These calculated values have been blurred a little, so none is exact

crystal; space group; system; method; position of the -1/-3 level above the VBM [eV]
HfO2; Pca21; single Sc atom replacing Hf immediately neighbouring the Mg_Hf substitutional defect; approximate HSE06; 1.71